Calculated results with some random noise added

HfO2 in Pca21, Al on Hf's site next to Al on Hf's site
functional: approximate HSE06
remark: the host may rearrange around Al_Hf–Al_Hf(0)
pair binding energy (Al_Hf(0) + Al_Hf(0) → Al_Hf–Al_Hf(0)): 1.27 eV